Machine-learning estimates, not calculations

| compound | space group | system | functional | remark | result |
|---|---|---|---|---|---|
| ZnTe | F-43m | complex formed by a F interstitial and a Zr-on-Zn substitution (F(i)–Zr(Zn)) | ML-predicted HSE06 | shallow levels aren't counted | transition level (+1/-1) above Ev 1.61 eV |
| zinc-blende GaP | - | interstitial Ni diffusion, +2 charge state | ML-predicted r2SCAN | - | migration barrier 0.84 eV |
| ceria (CeO2) | - | complex formed by a C interstitial and a Be interstitial (C(i)–Be(i)) | surrogate HSE06 | - | complex binding energy ((Be(i)-C(i)) (q = +6) from Be(i) (q = +2) + C(i) (q = +4), energy cost of separating the pair) -0.7 eV |
| tetragonal rutile SnO2 | - | complex formed by a N-on-O substitution and a Mg-on-Sn substitution (N(O)–Mg(Sn)) | surrogate HSE06 | shallow levels aren't counted | transition level (+5/+4) above Ev 0.14 eV |